Neural-network predictions for known or invented materials (not first-principles results):

formula, symmetry, functional, elastic constant (C13) [GPa]
Sn3Sb2Te, I4/mmm, ML-r²SCAN+rVV10, 22